Estimates for ideal, clean interfaces

Q: What does surrogate r2SCAN+rVV10 give for I-43d Th3Sb4(110) on F-43m AgI(110)?
A: The W_sep is 1.05 J m⁻².